Machine-learning estimates, not calculations

crystal	symmetry	case	functional	remark	result
alpha-quartz GeO2	P3121	Ga_Ge-Ga_Ge pair	ML-estimated HSE06	-	binding energy when E_F lies at mid-gap -0.81 eV
2H-AlN	-	Mn on Al's site next to O on N's site	ML-estimated HSE06	shallow levels aren't counted	transition level below conduction band (+1/0) 4.06 eV
wurtzite GaN	-	nearest-neighbor pair of a V_N vacancy and Y in place of one Ga atom	ML-estimated HSE06	shallow levels aren't counted	(+2/+1) level measured from the valence band maximum 0.49 eV
β-Ga2O3	-	interstitial Li next to the Fe_i defect	estimated HSE06	-	reaction energy gain for Fe_i(0) + Li_i(+1) → Fe_i–Li_i(+1) 0.19 eV